Values estimated by a neural network for real and hypothetical materials (not first-principles results):

Task: estimate the ML-r²SCAN result for RbBiCu2O2Se2 in P4mm.
Answer: C12 46 GPa

Task: estimate the ML-r²SCAN result for monoclinic Al3Ni2La2 in C2/m, monoclinic.
Answer: C12 57 GPa

Q: What does ML-r²SCAN give for tetragonal Pt2LuLa5 in I4/mcm, tetragonal?
A: The C12 is 40 GPa.

Task: estimate the ML-r²SCAN result for triclinic AgMnSe2O8 in P-1, triclinic.
Answer: C12 34 GPa

Task: estimate the ML-r2SCAN+rVV10 result for triclinic Zn2Ra3BaAs2N2 in P1, triclinic.
Answer: C12 28 GPa

Task: estimate the ML-r²SCAN result for tetragonal Bi5La20P5Se4S6 in P4mm, tetragonal.
Answer: C12 36 GPa

Q: What does ML-r²SCAN give for cubic CdSi23 in Pm-3n, cubic?
A: The C12 is 52 GPa.

Q: What does ML-r2SCAN+rVV10 give for tetragonal Np4Ce4Sb3Te3 in P4mm, tetragonal?
A: The C12 is 38 GPa.

Task: estimate the ML-r2SCAN+U result for rhombohedral VNi2GaO6 in R3, rhombohedral.
Answer: C12 162 GPa

Q: What does ML-r2SCAN+rVV10 give for monoclinic Al2Sb3Se5S2 in P21/m, monoclinic?
A: The C12 is 16 GPa.

Q: What does ML-r2SCAN and HSE06 give for monoclinic VCeS3 in P21, monoclinic?
A: The C12 is 44 GPa.

Task: estimate the ML-r2SCAN+U result for trigonal FeMnRbF6 in P321, trigonal.
Answer: C12 36 GPa

Task: estimate the ML-r²SCAN result for tetragonal AuNiSc in I4mm, tetragonal.
Answer: C12 123 GPa

Task: estimate the ML-r2SCAN+rVV10 result for La6SbS5 in Pmm2.
Answer: C12 41 GPa

Task: estimate the ML-r2SCAN+rVV10 result for rhombohedral Sb2S2Se in R3m, rhombohedral.
Answer: C12 32 GPa

Task: estimate the ML-r²SCAN result for monoclinic Pt4Co4V3Ti2 in C2/m, monoclinic.
Answer: C12 164 GPa

Task: estimate the ML-r²SCAN result for tetragonal BaNb7Si16Pd7Pt2 in P4/nmm, tetragonal.
Answer: C12 111 GPa

Q: What does ML-r²SCAN give for orthorhombic Ti3Se3P2 in Cmc21, orthorhombic?
A: The C12 is 38 GPa.

Task: estimate the ML-r²SCAN result for orthorhombic Cu12Al8Zr3Mg in Pca21, orthorhombic.
Answer: C12 85 GPa

Task: estimate the ML-r2SCAN+rVV10 result for orthorhombic ZnCa2Sb2 in Pnma, orthorhombic.
Answer: C12 27 GPa

Q: What does ML-r2SCAN+rVV10 give for tetragonal Ga4P3As in I-42m, tetragonal?
A: The C12 is 52 GPa.

Q: What does ML-r²SCAN give for hexagonal Rh30Pd6Co4Zn5 in P-62m, hexagonal?
A: The C12 is 173 GPa.

Task: estimate the ML-r²SCAN result for orthorhombic PtNiHf in Cmcm, orthorhombic.
Answer: C12 170 GPa

Q: What does ML-r2SCAN+rVV10 give for hexagonal AlTi4AsN2 in P-6m2, hexagonal?
A: The C12 is 96 GPa.